These notes report only estimates from a machine-learned model of what the named methods would give, not calculations or measurements. Some random noise has been added.

The surrogate DFT-HSE06 functional places the association energy (neutral pair from neutral constituents, > 0 is attractive) for an Au interstitial defect complexed with a S dopant on an O site (Au_{i}–S_{O}) in zircon (ZrSiO4) at 0.9 eV.
The short answer is that the surrogate DFT-r2SCAN relaxed work of separation (impurity left on the energetically preferred surface) for Fe(110) deposited over H at an areal density of 2.9 nm^-2 on O-terminated delafossite-type PdCoO2(0001) (remark: not checked against measurements) is 2.77 J/m^2.
We consider Ru at an interstitial site in the interfacial region of Mo3Ga/Si(001) (remark: an idealized interface), for which the surrogate DFT-r2SCAN minimum segregation energy (interface minus semiconductor interior, at the most favourable site) is -2.6 eV.
In the surrogate DFT-r2SCAN description of C substituting for Si at the interface of Si(001) with an overlayer of LaPd3 (relaxed from COD 1523422) (remark: an idealized interface), the dopant segregation energy is -0.7 eV.
Estimated total complex binding energy (summed formation energies of the neutral constituents minus that of the neutral cluster) for a single N3SnV defect in diamond-cubic Ge (surrogate DFT-HSE06): 5.39 eV.
Checked the surrogate DFT-HSE06 binding energy of the added interstitial for the Li_i defect bound to a vacancy whose nearest neighbours include three Se in diamond-cubic germanium (remark: all defects neutral) and got 1.3 eV.
Entry for the (Sc_i–O_i) defect complex in zinc blende boron arsenide: surrogate DFT-HSE06 binding energy E_b (neutral pair from neutral constituents, positive means attraction) = 1.9 eV.
In the case of interstitial Hf next to interstitial O in tetragonal SrTiO3 (I4/mcm), the binding energy (positive if they attract) (between neutral defects) from surrogate DFT-HSE06 is 3.5 eV.
For the segregation energy (dopant energy at the best interface site minus that inside the semiconductor) of the Be-on-Si substitution in the interfacial region of YRh (relaxed from COD 2310893)/Si(111) (remark: an idealized interface), surrogate DFT-r2SCAN yields -1.52 eV.
Going by surrogate DFT-HSE06, the binding energy (positive if they attract) (between neutral defects) for Na on Si's site next to interstitial Pd in diamond cubic Si (Fd-3m) should be 2.5 eV.
In surrogate r2SCAN+rVV10, the work of separation associated with the Pd(001)/rock salt-type TiN(001) stack with 9.8 atoms of N per square nanometre between the layers (remark: this method has passed no lab check, and failed one on pairs that react) is 0.4 J/m^2.
The binding energy Eb (neutral pair from neutral constituents, > 0 is attractive) that surrogate DFT-HSE06 assigns to a Ga dopant on a Ge site adjacent to a Nb dopant on a Ge site in zinc-blende SiGe (atomically ordered alloy) is about 0.9 eV.
We report the surrogate DFT-HSE06 E<sub>bind</sub> (energy released on pairing) for neutral pair from neutral constituents for the Au–vacancy complex (Au<sub>i</sub>–Vac<sub>Si</sub>) in zircon (ZrSiO<sub>4</sub>) as 8.2 eV.
With surrogate DFT-r2SCAN, the relaxed work of separation (impurity left on the energetically preferred surface) for Fe(110) on caesium chloride-type RuSi(110) with S at 3/4 monolayer coverage trapped beneath the film (remark: not checked against measurements) is 1.0 J/m^2.
The surrogate DFT-HSE06 interstitial binding energy (relative to the existing neutral cluster and a distant neutral interstitial, positive if bound) for the vacancy-centred N2V cluster in diamond-cubic germanium (Fd3̄m) with one Hf atom in an interstitial position attached is 5.29 eV.
Turning to substitutional Ge placed at the Ni3Sb-on-Si(111) interface (remark: an idealized interface), the surrogate DFT-r2SCAN interfacial segregation energy (energy at the preferred interface site, taking the semiconductor interior as zero) amounts to 0.09 eV.
The surrogate DFT-r2SCAN dopant segregation energy (positive if the dopant prefers the semiconductor interior to every interface site) for P on the Si sublattice at the junction of YZn3 and Si(110) (remark: an idealized interface) is -1.03 eV.
